formula	space group	case	method	remark	result
Mg3P4	Fdd2	-	ML-r2SCAN+rVV10	without LO-TO splitting	highest phonon wavenumber at q = 0 (without LO–TO splitting) 449 1/cm
Sc6Cu5	Immm	-	ML-r2SCAN meta-GGA	-	E<sub>form</sub> -0.19 eV/atom
C<sub>36</sub>H<sub>34</sub>CoN<sub>2</sub>O<sub>6</sub>	#2	-	ML-r2SCAN meta-GGA	-	rigidity modulus 6.5 GPa
phosphorus calcium oxide glass (Ca/(P+Ca) = 0.47)	-	-	ML-r2SCAN meta-GGA	a learned potential made the glass	static relative permittivity 8.2
amorphous SiO2/HfO2 with an oxide layer of 75% Be and 25% P	-	-	ML-r2SCAN meta-GGA	a learned potential made the glass; this method failed a lab check; the HfO2 is largely crystalline	ΔV<sub>th</sub> 0.016 V
MgCrB4	I-4m2	-	ML-r2SCAN meta-GGA	-	unscreened plasma frequency 2.54 eV
hafnium dioxide (HfO<sub>2</sub>)	#61	sodium at an interstitial site	an ML model of the study of a defect (r2SCAN, against HSE06's band edges, with one trapped carrier's self-interaction removed)	further charges may be stable	mid-gap defect formation energy in the most favourable chemical-potential limit 2.39 eV
Ba3Ag on amorphous SiO2	-	-	ML-r2SCAN meta-GGA	a learned potential made the glass	unrelaxed W<sub>ad</sub> 2.73 J/m^2
Ti–S glass (47 at.% Ti and 53 at.% S)	-	-	ML-r2SCAN+rVV10	a learned potential made the glass	energy of formation from the elements -1.32 eV/atom
Ca2SnO4	Pbam	Y on Ca's site	ML-r2SCAN with HSE06 band edges	further charges may be stable	trap level E<sub>t</sub> − E<sub>v</sub> (+1/0) 4.42 eV
tungsten trioxide (010) covered by titanium (0001)	-	-	ML-r2SCAN+rVV10 with HSE06 band edges	-	electron injection barrier -0.03 eV
Li2 O18 P6 Sn1	#1	-	ML-r2SCANh	-	ε<sub>∞</sub> 2.42
(001) Eu1 Pd2 Si2 surface	#139	-	ML-r2SCAN meta-GGA	-	work function Φ 2.47 eV
a-Ga<sub>0.8</sub>Ho<sub>0.2</sub>O<sub>1.5</sub>/gallium nitride insulator-semiconductor interface	-	-	ML-r2SCAN with hybrid band edges	a learned potential made the glass; this method failed a lab check; 4f levels left out	conduction band offset (Ga<sub>0.8</sub>Ho<sub>0.2</sub>O<sub>1.5</sub> relative to GaN) 0.62 eV
(01-12) Cu1 Ge3 P1 Sb2 surface	#146	-	ML-RPBE	-	hydrogen adsorption energy calculated with the RPBE functional -0.15 eV
GaSb	F-43m	(110) surface	an ML model of the study of adsorption in HSE06+D4 (starting from r2SCAN's structures)	-	E<sub>ads</sub>(H) from HSE06+D4 0.60 eV